ordered CdTe$_{0.875}$S$_{0.125}$ (space group F$\bar{4}$3m) was studied in ML-r²SCAN+rVV10, where its enthalpy of formation equals -0.5 eV/atom.

Within an ML model of the study of a defect (r²SCAN, against HSE06's band edges), interstitial C in Ba1 Mg2 O3 (space group Immm) (remark: further charges may be stable) is found to have a defect formation energy at mid-gap under the most favorable growth conditions of 4.8 eV.

Cs2CdI4 (space group P312) was studied in ML-r²SCAN, where its bulk modulus B equals 9 GPa.

Within ML-HSE, the (110) surface of beryllium sulfide (space group F$\bar{4}$3m) (from the bulk band edges) is found to have a VBM depth below vacuum of 7.1 eV.

Within ML-r²SCAN+rVV10 with HSE06 band edges, a film of YCuS$_2$(001) [Pnma] on ZnAl$_2$S$_4$(111) [Fd$\bar{3}$m] is found to have a VBM of YCuS$_2$ relative to ZnAl$_2$S$_4$ of 0.1 eV.

Within ML-HSE06 + spin-orbit coupling, In0.5Al0.25Ga0.25As/In0.5Al0.5As0.5P0.5 on InP(110) (remark: this method failed a lab check) is found to have a CBM of In$_{0.5}$Al$_{0.5}$As$_{0.5}$P$_{0.5}$ relative to In$_{0.5}$Al$_{0.25}$Ga$_{0.25}$As of 0.4 eV.

A neutral vanadium vacancy defect in C2 Ga3 Mg3 Tb1 V18 (space group Cm) (under vanadium-rich conditions) was studied in ML-r²SCAN, where its E$_f$ equals 1.3 eV.

a-SiO$_2$/a-HfO$_2$ (oxide layer: 75% Cs + 25% Te) was studied in ML-r²SCAN (remark: a learned potential made the glass; this method failed a lab check; the HfO2 is largely crystalline), where its ΔV$_{th}$ equals -1.83 V.

Within ML-r²SCAN, Cu2 Gd1 Sc1 V1 Zn10 (space group C2/m) is found to have an enthalpy of formation of -0.2 eV/atom.

Within ML-HSE, Ag3Ni(AsO4)2 (space group P-1) is found to have an estimated E$_{gap}$ of 0.4 eV.

Within ML-r²SCAN+rVV10, a neutral O vacancy defect in arsenic pentoxide (space group Pmmn) (under oxygen-rich conditions) is found to have an E$_f$ of 1.9 eV.

Within ML-r²SCAN+rVV10, Bi2 In3 Sr2 (space group C2/m) is found to have an elastic shear modulus of 14 GPa.

As4 Mg3 O14 Sr1 (space group P2$_1$/c) was studied in ML-r²SCAN+U, where its hole effective mass equals 11 m0.

amorphous niobium titanium oxide (Ti/(Nb+Ti) = 0.14) was studied in ML-r²SCAN (remark: a learned potential made the glass), where its static relative permittivity equals 25.

FeTi2NbO8 (space group C2/m) was studied in ML-r²SCAN+U (remark: without LO-TO splitting), where its highest phonon wavenumber at q = 0 (without LO–TO splitting) equals 826 cm-1.

Within ML-r²SCAN, diamond(111) with a V$_3$Ir overlayer is found to have an interface energy of 3.6 J/m².

amorphous SiAlON (23.1 at.% Si, 14.8 at.% Al, 49.7 at.% O and 12.4 at.% N) was studied in ML-r²SCAN (remark: a learned potential made the glass), where its formation energy equals -2.5 eV/atom.

Within ML-r²SCAN, an AuBa gate electrode on a-ZrO$_2$ (remark: a learned potential made the glass) is found to have a work of separation with slabs frozen at the interface geometry of 2.1 J/m².

The (102) surface of F1 K1 Sr1 Te1 (space group P4/nmm) was studied in ML-r²SCAN, where its VBM depth below vacuum equals 3.8 eV.

Within ML-HSE, Cs1 Lu1 O6 Th2 (space group C2/m) is found to have an enthalpy of formation of -3.4 eV/atom.

Ba1 La5 P6 (space group C2/m) was studied in ML-r²SCAN+rVV10, where its bulk modulus B equals 69 GPa.

Within ML-r²SCAN+rVV10, the (01$\bar{1}$5) surface of ordered K$_{0.5}$Li$_{0.5}$NbO$_2$ (space group R$\bar{3}$m) is found to have a VBM depth below vacuum of 2.4 eV.

Within ML-r²SCAN, Ca1 La1 Nb1 O5 (space group P2$_1$) is found to have an average linear thermal expansivity at T = 300 K of 10 10⁻⁶/K.

F-43m TiCoSb(100) on Fd-3m C(100) was studied in ML-r²SCAN+rVV10 with HSE06 band edges, where its VBM of TiCoSb relative to C equals 0.3 eV.